{"formula": "Mo4Ca2GeN", "sg": "Amm2", "xc": "ML-DFT (r2SCAN)", "predicted E_gap with SO coupling [eV]": 0.0}
{"formula": "Au2PdPt3Ga4", "sg": "P-4m2", "xc": "ML-DFT (r2SCAN)", "predicted E_gap with SO coupling [eV]": 0.0}